# A fitted model's guesses

ML-r2SCAN run on LaTiRh in No. 129 finished: least unscreened plasma energy over polarisations = 3.92 eV